Machine-learning estimates, not calculations

tetragonal BaAu2O4(110)/orthorhombic aluminum tetraoxycarbide (110) interface
functional: surrogate r²SCAN+rVV10
work of separation: 1.2 J/m²